Calculated results with some random noise added

h-BN (space group #194), C-for-B substitution complexed with the H interstitial (C_B–H_i) / approximate HSE06 / (2+/0) CTL below the CBM: 4.75 eV
beta-Ga2O3 (space group C2/m), Be on Ga's site next to Zn on Ga's site / approximate HSE06 / (-/2-) CTL below the CBM: 2.22 eV
zircon-type ZrSiO4, O vacancy complexed with the H interstitial (V_O–H_i) / approximate HSE06 / (-/2-) CTL below the CBM: 0.65 eV
wurtzite AlN (space group P63mc), C on N's site next to a vacancy of Al / approximate HSE06 (remark: C_N–v_Al(+2) can rearrange into a lower defect; C_N–v_Al(+2) may not be converged; C_N–v_Al can rearrange into a lower defect) / (2+/2-) CTL below the CBM: 2.88 eV
2H-WS2 (space group #194), N-for-S substitution complexed with the W vacancy (NS–VW) / approximate HSE06 / (-/2-) CTL below the CBM: 0.05 eV
alpha-quartz SiO2 (space group P3221), B on Si's site next to interstitial Cu / approximate HSE06 (remark: the host may rearrange around B_Si–Cu_i(-2)) / (0/2-) CTL below the CBM: 1.3 eV